Values estimated by a neural network for known or invented materials (not first-principles results):

[ML-r²SCAN+rVV10 shifted to the HSE06 gap] NaK2Cs3I6 (C2/m): Abbe number = 27.3
[ML-r²SCAN shifted to the HSE06 gap] IrNaLi2F6 (Fm-3m): Abbe number = 75
[ML-r²SCAN shifted to the HSE06 gap] V3Mg5O13 (P63/m): Abbe number = 20.4
[ML-r²SCAN+rVV10 shifted to the HSE06 gap] Rb3TeCl7 (Cm): Abbe number = 13.9
[ML-r²SCAN+rVV10 shifted to the HSE06 gap] C10H14Cl2N8O3 (P-1): Abbe number = 25.2
[ML-r²SCAN shifted to the HSE06 gap] RuAg3F7 (Cm): Abbe number = 12.3
[ML-r²SCAN+rVV10 shifted to the HSE06 gap] BiYb2Ba2KI6 (P-3): Abbe number = 7.8
[ML-r²SCAN shifted to the HSE06 gap] CsNaB2H8 (P3m1): Abbe number = 48.9
[ML-r²SCAN+U+rVV10 shifted to the HSE06 gap] FeKCsF4 (Cm): Abbe number = 64
[ML-r²SCAN shifted to the HSE06 gap] Zr3YF15 (R-3c): Abbe number = 76
[ML-r²SCAN+rVV10 shifted to the HSE06 gap] Rb3OCl (Pnma): Abbe number = 16.4
[ML-r²SCAN shifted to the HSE06 gap] BaZn(SO4)2 (C2/m): Abbe number = 78